Surrogate-model predictions

surrogate r2SCAN+rVV10 predicts that a Fe4N (110) [Pm-3m]/Mg2Si (111) [Fm-3m] junction (remark: this method failed a lab check: work of separation) has a work of separation of 2.17 J/m².

surrogate r2SCAN+rVV10 predicts that a Co2MnSi (211) [Fm-3m]/PbBr2 (001) [Pnma] junction (remark: this method failed a lab check: work of separation) has a work of separation of 0.93 J/m².

surrogate r2SCAN+rVV10 predicts that Pm-3m NbO(100) on Pm-3m LuPd(111) has a work of separation of 3.02 J/m².

surrogate r2SCAN+rVV10 gives an Ac (100) [Fm-3m]/Ru (0001) [P63/mmc] junction a work of separation of 3.13 J/m².

surrogate r2SCAN+rVV10 predicts that a Ba2PCl (0001) [R-3m]/GaP (111)B [F-43m] junction has a work of separation of 0.39 J/m².

surrogate r2SCAN+rVV10 predicts that a Rb2Se3 (110) [Cmc21]/Ba2NF (0001) [R-3m] junction has a work of separation of 0.55 J/m².

surrogate r2SCAN+rVV10 predicts that a Nb4N5 (001) [I4/m]/BaSe (100) [Fm-3m] junction (remark: this method failed a lab check: work of separation) has a work of separation of 1.03 J/m².

surrogate r2SCAN+rVV10 predicts that a KBr (100) [Fm-3m]/Ag3PS4 (100) [Pmn21] junction has a work of separation of 0.34 J/m².